Surrogate-model predictions

With ML-predicted r2SCAN, we obtain for the +2 state of Ru(i) in polar orthorhombic HfO2 a migration barrier of 3.15 eV.

With ML-HSE06, we obtain for a F atom at an interstitial site beside Zn in place of one C atom in 4H-SiC a binding energy for Zn_C(0) + F_i(+1) → Zn_C–F_i(+1) of 2.1 eV.

Calculations on substitutional niobium on the zirconium sublattice paired with tungsten replacing a zirconium atom in monoclinic ZrO2 with surrogate HSE06 yield an equilibrium binding energy at the host's own trapped hole's level of -0.14 eV.

With surrogate HSE06, we obtain for the nearest-neighbour pair of substitutional Ba on the Si site and the Cu_i defect in α-quartz SiO2 (P3221) an association energy for Ba_Si(-1) + Cu_i(+1) → Ba_Si–Cu_i(0) of 2.72 eV.

With ML-estimated HSE06, we obtain for Li on Al's site next to Sb on Al's site in alpha-Al2O3 (R-3c) a pair binding energy (Li_Al(-2) + Sb_Al(-2) → Li_Al–Sb_Al(-4)) of -1.2 eV.

Calculations on the interstitial As atom in the +1 charge state in bixbyite In2O3 with ML-r2SCAN yield a migration barrier of 1.14 eV.

With surrogate HSE06, we obtain for the Ge vacancy as a nearest neighbour of Sr substituting for Ge in argutite (GeO2) (remark: shallow levels aren't counted) a ε(+1/0) referenced to the valence band edge of 0.54 eV.

Calculations on Be on the Ga sublattice adjacent to the Ta_Ga substitutional defect in zinc-blende GaAs with surrogate HSE06 yield a binding energy associated with Be_Ga(-1) + Ta_Ga(0) → Be_Ga–Ta_Ga(-1) of 0.07 eV.

Calculations on the first-neighbour pair formed by Na on the Al sublattice and Si occupying one Al site in wurtzite AlN with estimated HSE06 yield a binding energy (positive if they attract) (Na_Al(0) + Si_Al(+1) → Na_Al–Si_Al(+1)) of 0.47 eV.

With ML-hybrid DFT (HSE06), we obtain for a substitutional Cl impurity adjacent to interstitial vanadium in diamond cubic Si (remark: shallow levels aren't counted) a (0/+) defect level below the bottom of the conduction band of 0.47 eV.

With ML-predicted HSE06, we obtain for a nearest-neighbor pair of a Sn atom occupying an In site and a Ga_P substitution in zinc-blende InP a binding energy (positive if they attract) (Ga_P(0) + Sn_In(+1) → Ga_P–Sn_In(+1)) of 0.43 eV.

Calculations on a Te_P substitution beside a C atom occupying a P site in zinc-blende GaP (F-43m) with ML-estimated HSE06 yield a complex binding energy for total charge 0 of 0.46 eV.

With surrogate HSE06, we obtain for a nearest-neighbor pair of O in place of one Zr atom and Mg at a Hf site in HfZrO4 (Pc) (an ordered alloy) (remark: shallow levels aren't counted) a ε(0/-1) referenced to the valence band edge of 1.59 eV.

Calculations on In on Sn's site next to Mg on Sn's site in rutile SnO2 with ML-HSE06 (remark: shallow levels aren't counted) yield a thermodynamic +1/0 level above the valence band of 0.32 eV.

Calculations on Nb on Si's site next to Zr on Si's site in zircon-type HfSiO4 with ML-estimated HSE06 yield a defect-pair binding energy for Nb_Si(-1) + Zr_Si(-1) → Nb_Si–Zr_Si(-2) of 0.4 eV.

Calculations on a nearest-neighbor pair of interstitial Al and As on the La site in rhombohedral LaAlO3 (R-3c) with ML-HSE06 yield a binding energy of the complex formed via As_La(-2) + Al_i(+1) → As_La–Al_i(-1) of 4.13 eV.

Calculations on a Fe atom occupying a Ga site paired with an extra, interstitial C atom in beta-Ga2O3 (C2/m) with estimated HSE06 yield a binding energy (positive if they attract) (Fe_Ga(0) + C_i(+2) → Fe_Ga–C_i(+2)) of 0.04 eV.

Calculations on a complex of Al at a Mo site and W on the Mo site in bulk 2H-MoS2 with ML-HSE06 yield a binding energy when E_F lies at the conduction band's bottom of -0.17 eV.

Calculations on interstitial Co next to interstitial vanadium in cubic yttria with estimated HSE06 (remark: shallow levels aren't counted) yield an ε(-2/-1) − E_v of 5.48 eV.

With ML-predicted r2SCAN, we obtain for Cl migration by the vacancy mechanism in TiO2 (P42/mnm) (rutile, on O's site, paired with a vacancy of O, charge +1) a migration barrier of 2.5 eV.

With ML-estimated HSE06, we obtain for Au on C's site next to interstitial O in diamond a fixed-charge binding energy for Au_C(-1) + O_i(-2) → Au_C–O_i(-3) of 1.8 eV.

With surrogate r2SCAN, we obtain for B on Ir moving with a neighbouring V_Ir in Ir (fcc) a migration enthalpy of 1.56 eV.

With estimated HSE06, we obtain for Ta occupying one Ca site with the N interstitial as its nearest neighbour in CaF2 (Fm-3m) (remark: shallow levels aren't counted) a +2/+1 thermodynamic level (from VBM) of 4.73 eV.

With ML-predicted HSE06, we obtain for a complex of calcium at a scandium site and a copper atom occupying a scandium site in cubic Sc2O3 a binding energy when E_F lies at the conduction band's bottom of -0.31 eV.

With ML-HSE06, we obtain for a complex of a nitrogen atom occupying a gallium site and interstitial gallium in wurtzite GaN (P63mc) (remark: shallow levels aren't counted) a ε(+3/+2) above the valence band maximum of 0.63 eV.